Estimated by a model fitted to DFT

Calculations on Zr migration by the vacancy mechanism in TaC in Fm-3m (rock-salt, on C's site, paired with a vacancy of C) with surrogate r²SCAN yield a migration barrier of 4.04 eV.
Calculations on a defect pair of the chromium interstitial and antisite oxygen on the gallium sublattice in GaInO4Zn in P2/m (an ordered alloy) with estimated HSE06 yield an association energy (energy released on pairing) for (O_Ga–Cr_i)[+] formed from O_Ga[0] + Cr_i[+] of 2.53 eV.